Within ML-r2SCAN+rVV10 with HSE06 band edges, the antifluorite Li2O (111)/tetragonal Ga2AsP (100) [zincblende (110)] heterointerface is found to have a valence band offset of Li2O with respect to Ga2AsP of -1.48 eV. Within ML-r2SCAN+rVV10 with HSE06 band edges, monolayer PtS2 on Rh(110) (remark: this method failed a lab check) is found to have a Φ_Bn of 1.26 eV. Within ML-r2SCAN+U+rVV10, Ni5O10P2 (No. 2) is found to have an E_f of -1.78 eV per atom. Within ML-r2SCAN meta-GGA, Zr2BeSiTe2 (No. 115) is found to have an E_f of -0.76 eV per atom. Within ML-HSE06 hybrid DFT, Pa2Ge4As3S7 (No. 38) is found to have a predicted energy band gap of 0.00 eV. Within ML-HSE06 with spin–orbit coupling, the GaP0.5625As0.4375/GaSb0.125P0.875 heterojunction on Al0.375Ga0.625P(001) (remark: this method failed a lab check) is found to have a conduction band offset of GaP0.875Sb0.125 with respect to GaAs0.4375P0.5625 of -0.10 eV. Within ML-r2SCAN meta-GGA, Si3Ag deposited on HfO2 (remark: a learned potential made the glass) is found to have a rigid work of separation of 1.82 J m⁻². Hf2TaTi4BiO16 (P2/c) was studied in ML-r2SCAN+rVV10, where its G-modulus equals 80 GPa. CuLaGeC (No. 1) was studied in ML-r2SCAN meta-GGA, where its bulk elastic modulus equals 93 GPa. Within ML-r2SCAN meta-GGA, the amorphous SiO2/HfO2 interface modified by an oxide layer of 50 at.% Ce and 50 at.% Po on a cation basis (remark: a learned potential made the glass; this method failed a lab check; the HfO2 is largely crystalline) is found to have a ΔV_T of -0.709 V. Mg on La's site in BaLa2O4 (Fd-3m) was studied in ML-r2SCAN with HSE06 band edges (remark: further charges may be stable), where its (0/−1) acceptor level above the valence band equals 1.09 eV. Within ML-r2SCAN with hybrid band edges, amorphous Al0.6Zr0.4Te1.46N0.16 on InAs (remark: a learned potential made the glass; this method failed a lab check) is found to have a conduction band offset of Al0.6Zr0.4Te1.46N0.16 with respect to InAs of 2.20 eV. Within ML-r2SCAN+U+rVV10, VMnYK5Cl12 (No. 163) is found to have a predicted energy band gap of 2.74 eV. Within ML-r2SCAN meta-GGA, a (001) slab of intermetallic Sc4AuAl3 (No. 139) is found to have a surface energy σ of 1.54 J m⁻². Al7Ga24SbN32 (No. 1) was studied in ML-evGW0, where its predicted energy band gap equals 2.22 eV. Within ML-HSE06 hybrid DFT, Cu2VO4 (copper vanadium oxide) (No. 91) is found to have a high-frequency dielectric constant of 7.70.